ML-r2SCAN gives Hf and Pd on each other's sites in Ba3HfTa4Ga2Pd12 [P4/mmm] (charge: 0) a site-exchange energy for two neighboring atoms of 1.4 eV.